Values estimated by a neural network for known or invented materials

ML-r²SCAN+rVV10 shifted to the HSE06 gap gives trigonal TiAs2O6F2 in P-3m1 a direct absorption edge (α = 10 μm⁻¹) of 5.05 eV.

ML-r²SCAN+rVV10 shifted to the HSE06 gap predicts that Bi2TeSe2 in Immm has a direct absorption edge (α = 10 μm⁻¹) of 1.35 eV.